Estimates, from a fitted model

# ML-estimated elastic constant c12 [GPa]; ML-estimated formation enthalpy per atom [eV/atom]
Eu3ZnFe5O13: 120, -2.4
Ta0.904Au0.096: 150, -0.07
Ag0.89Au0.11: 90, -0.02
Ba10Si3S16: 28, -2.0
K2SBr6 (Fm-3m, #225): 13, -0.9
Zr4.8S0.2Sb3 (P63/mcm, #193): 79, -0.9
Ti0.77V0.23: 90, -0.01
BaSnCl4: 14, -2.0
SmPtAl4Ge2: 64, -0.69
Lu8CoSn3: 49, -0.60
CdPt2: 150, -0.27
In0.95Cd0.05: 33, -0.03
AlC: 130, -0.17
CsSc2V3H4O10: 76, -2.4